# Estimates from a network trained on simulations for known or invented materials

formula	space group	method	result
Ca4SnTe5 (0001) surface	P-3m1	ML-r2SCAN meta-GGA	COOH adsorption energy (r2SCAN) 0.14 eV
Gd3Ge4Pt4 (121) surface	Immm	ML-RPBE	DFT (RPBE) adsorption energy for H* -0.19 eV
MnPdSi (121) surface	Pnma	ML-RPBE	DFT (RPBE) adsorption energy for H* -0.28 eV
BaNb3O12Ta (1-10) surface	P-1	ML-RPBE	E_ads of OOH (RPBE) 4.17 eV